Neural-network predictions for known or invented materials (not calculations):

Calculations on a Ba0.5Sr0.5Hf0.25Sn0.75O3/K0.5Ag0.5NbO3 heterostructure (substrate: KTaO3(001)) with an ML model of a dielectric-dependent hybrid with spin–orbit coupling (remark: this method failed a lab check) yield an electron barrier from the first layer into the second of -1.7 eV. Calculations on triclinic Li2MoCl6 (P-1, No. 2) with ML-r2SCAN+U+rVV10 yield an energy of formation of -1.5 eV per atom.